At the ML-r2SCAN meta-GGA level, the (011) surface of NiV2O6 (P21/c) shows a VBM depth below vacuum of 7.66 eV.